ML estimates for possibly hypothetical materials (not first-principles results)

[ML-r2SCAN+rVV10] SrTe2 (space group C2/c): elastic modulus c12 = 24 GPa
[ML-r2SCAN+rVV10] Sn2VTe6 (space group C2/m): DOS at EF with SOC = 0.361 per eV per atom